At the ML-HSE06 + SOC level, the junction between In0.0625Al0.75Ga0.1875Sb and Al0.5Ga0.5As0.5625Sb0.4375, coherently strained to (001)-oriented In0.25Al0.75Sb (remark: this method failed a lab check) shows a valence band offset (In0.0625Al0.75Ga0.1875Sb relative to Al0.5Ga0.5As0.5625Sb0.4375) of -0.10 eV. At the ML-HSE06 + SOC level, Hg0.5Mg0.5Te/Hg0.4375Cd0.5625Te on CdTe(001) (remark: this method failed a lab check) shows a valence band offset (Hg0.5Mg0.5Te relative to Hg0.4375Cd0.5625Te) of -0.27 eV. At the ML-HSE06 + SOC level, the junction between Al0.4375Ga0.5625As0.25Sb0.75 and In0.1875Al0.8125As0.0625P0.9375, coherently strained to (110)-oriented Ge (remark: this method failed a lab check) shows a valence band offset (Al0.4375Ga0.5625As0.25Sb0.75 relative to In0.1875Al0.8125As0.0625P0.9375) of 1.62 eV. According to ML-HSE06 + SOC, In0.3125Ga0.6875Sb/In0.875Ga0.125Sb on InAs0.1875Sb0.8125(110) (remark: this method failed a lab check) has a valence band offset (In0.3125Ga0.6875Sb relative to In0.875Ga0.125Sb) of 0.06 eV. At the ML-HSE06 + SOC level, GaAs0.3125Sb0.6875/AlAs on InP(001) (remark: this method failed a lab check) shows a valence band offset (GaAs0.3125Sb0.6875 relative to AlAs) of 1.03 eV. At the ML-HSE06 + SOC level, In0.25Al0.75As0.375P0.625/AlAs on AlAs0.875Sb0.125(001) (remark: this method failed a lab check) shows a valence band offset (In0.25Al0.75As0.375P0.625 relative to AlAs) of -0.09 eV. At the ML-HSE06 + SOC level, the junction between ZnO and InAlN (In fraction 0.375), coherently strained to (10−10)-oriented ZnO (remark: this method failed a lab check) shows a valence band offset (ZnO relative to In0.375Al0.625N) of 0.07 eV. At the ML-HSE06 + SOC level, In0.5Ga0.5As0.5625Sb0.4375/In0.6875Al0.25Ga0.0625P0.375Sb0.625 on Ge(110) (remark: this method failed a lab check) shows a valence band offset (In0.5Ga0.5As0.5625Sb0.4375 relative to In0.6875Al0.25Ga0.0625P0.375Sb0.625) of -0.01 eV.